Within an ML model of the study of a defect (r2SCAN, against HSE06's band edges), interstitial H in TiRhSb (space group F-43m) (remark: further charges may be stable) is found to have a defect's formation energy in mid-gap, under the growth that favours it of 1.7 eV.
Within ML-r2SCAN+rVV10, the arsenic–antimony anti-site defect pair in ordered AlSb0.125As0.875 (space group #216) (charge: 0) is found to have an energy to exchange two nearby atoms of -0.3 eV.
the AlGaN (Al content 31.25%)/MgZnO (Mg content 25%) heterojunction, strained to ZnO (0001) was studied in ML-HSE06+SOC (remark: this method failed a lab check), where its hole barrier from the first layer into the second equals 0.0 eV.
HgIn2S4 (space group P-3m1) was studied in ML-r2SCAN and r2SCAN+rVV10, where its static permittivity equals 12.
Within ML-HSE, glassy Ge8Si10As49Se33 (at.%) (remark: a learned potential made the glass) is found to have a predicted gap without tail states of 2.0 eV.
Within ML-r²SCAN, Sr2PCl (space group R-3m) is found to have an energy of formation of -1.9 eV/atom.
Within ML-r²SCAN, Hf26Nb2W4C19N13 (space group #123) is found to have a shear modulus of 194 GPa.
Within ML-r2SCAN+rVV10, CsNa2TlHfO4 (space group #46) is found to have a mean electron mass of 1.2 m_e.
Mo with C in solid solution (650 K) was studied in ML-r²SCAN, where its free energy of segregation to grain boundaries equals -2.3 eV.
Within ML-r²SCAN, GdB6 (space group #221) is found to have a predicted band gap of 0.0 eV.
Within ML-r²SCAN, Li3V(SO4)3 (space group P-1) is found to have a shear modulus of 26 GPa.
Mn4V2O9 (space group #165) was studied in ML-r2SCAN+U (remark: without LO-TO splitting), where its top optical phonon equals 716 cm-1.
Within ML-r2SCAN with HSE06 band edges, N on O's site in AgMgVO4 (space group Pnma) (remark: further charges may be stable) is found to have a transition level above valence band (+1/0) of 0.8 eV.
Within ML-r2SCAN+rVV10, cubic Au(100) deposited on cubic MgPd(100) (remark: this method failed a lab check) is found to have a work of separation of 3.0 J/m².
An arsenic vacancy defect in BaAs8 (space group #2) (in the growth that favours it most) was studied in ML-r2SCAN+rVV10 with HSE06 band edges (remark: further charges may be stable), where its formation energy with Fermi level in mid gap equals 1.1 eV.
Within ML-r²SCAN, Ti4V2Mo5 (space group #61) is found to have a plasma frequency of 4.4 eV.
the InAlP2(001)/Cu interface was studied in ML-r²SCAN, where its interface energy equals 0.9 J/m².
Within ML-r2SCAN+rVV10, NbH4Cl (space group #2) is found to have an energy of formation of -0.5 eV/atom.
Within ML-r²SCAN, Mg4GdBiO8 (space group #10) is found to have a mean electron mass of 0.5 m_e.
SrSn3TeO7 (space group #14) was studied in ML-r2SCAN+rVV10, where its shear modulus equals 23 GPa.
Within ML-r²SCAN, a neutral nitrogen vacancy defect in HfTi2N2 (space group #71) (N-rich) is found to have a defect formation energy of 4.3 eV.
an amorphous SiO2/HfO2 stack with an oxide layer whose cations are 75% vanadium and 25% lutetium was studied in ML-r²SCAN (remark: a learned potential made the glass; this method failed a lab check; the HfO2 is largely crystalline), where its threshold shift equals -0.15 V.
Within ML-r²SCAN, RbCo2Sb2 (space group #139) is found to have an energy of formation of -0.1 eV/atom.
Within ML-r2SCAN with hybrid band edges, amorphous Hf2N3 on GaSb (remark: a learned potential made the glass; this method failed a lab check) is found to have an electron barrier of 0.9 eV.
Pd with La in solid solution (900 K) was studied in ML-r²SCAN, where its free energy of segregation to grain boundaries equals -0.9 eV.
Within ML-HSE06+SOC, the In0.375Ga0.625As0.8125Sb0.1875/In0.3125Al0.1875Ga0.5As0.5Sb0.5 heterojunction, strained to InP (001) (remark: this method failed a lab check) is found to have an electron barrier from the first layer into the second of 0.5 eV.
Within ML-r²SCAN, Ca4SiN4 (space group P21/c) is found to have an energy of formation of -1.2 eV/atom.
Within ML-r²SCAN, NaLiCrO4 (space group #82) is found to have a mean electron mass of 5 m_e.
Within ML-r2SCAN+rVV10, a neutral selenium vacancy defect in Mg7Hg14Bi2Se24 (space group #7) (Se-rich) is found to have a defect formation energy of 1.3 eV.
Within ML-r2SCAN+rVV10, the Zr2PTe2 bilayer (remark: this method failed a lab check) is found to have a work of separation of 0.36 J/m².
Within ML-r2SCAN+rVV10, DyZrCr6Co4Ge8 (space group #71) (remark: 4f levels left out) is found to have a predicted band gap of 0.0 eV.
Within ML-r²SCAN, ZrCu on amorphous Al2O3 with 7 O/nm² between them (remark: a learned potential made the glass; this method failed a lab check) is found to have an effective work function of 3.9 eV.